{"formula": "KMgBO3", "sg": "P213, no. 198", "xc": "ML-r²SCAN", "valence-band separation E_v1 − E_v2 [eV]": 0.001}